Estimates, from a fitted model

For each compound: ML-estimated room-temperature thermal conductivity [W/(cm K)]; ML-estimated Debye temperature [K]; ML-estimated highest phonon frequency [THz]; ML-estimated melting temperature [kelvin]; ML-estimated bulk modulus K [GPa]
Cs3Tb2SbBr12 | 0.00280, 121, 6.30, 930, 13.0
Cs₄O₁₃SrTi₅ | 0.0120, 320, 26.0, 1400, 61
F4̄3m Zr₁.₁₂Rh₀.₇₈₄Fe₀.₁₉₆Sb₀.₉ | 0.051, 304, 7.43, 1800, 138
Al₀.₈₅Ga₀.₁₅N | 0.236, 864, 23.9, 2500, 204
BiK₉Se₆ | 0.0074, 175, 5.82, 1100, 18.9
ZnCr2Te4 | 0.0221, 216, 7.53, 1300, 57
Sn0.9824Te0.98Se0.02 | 0.0304, 201, 1.40, 1000, 38.1
HgO₃Ta | 0.0213, 280, 24.2, 1400, 113
F₅H₉O₃S₂Te | 0.0087, 227, 80.0, 330, 13.8
NbNiSn | 0.067, 322, 7.48, 1500, 147
Cs₁₀H₁₆Mg₃ | 0.0148, 172, 31.2, 700, 10.2
HfNiAsP | 0.114, 358, 11.1, 1700, 148
LaPdSb | 0.0175, 225, 5.30, 1600, 77
AgCoSe₂ | 0.0444, 207, 8.01, 1100, 73
LiBi₀.₉Sb₀.₁SeO | 0.0097, 230, 16.1, 1100, 56
Mn4Ag7As | 0.092, 230, 6.70, 1200, 85
Ca₀.₈₅Mg₀.₁₅H₂O₂ | 0.082, 433, 117, 970, 34.6
Ba₀.₃₆Sr₀.₆₄SnO₃ | 0.0350, 521, 22.7, 2100, 167
Ti0.13Ce0.87 | 0.070, 139, 6.15, 760, 24.1
Br₃Tm | 0.0131, 139, 6.36, 1200, 17.3
SbS | 0.0144, 202, 9.06, 870, 26.8
Pnma BrCdScSe₂ | 0.0146, 196, 8.14, 1200, 36.0
F-43m HfTmSn | 0.107, 234, 5.41, 2100, 83
Na2Ni2S3 | 0.0272, 292, 12.2, 1100, 40.8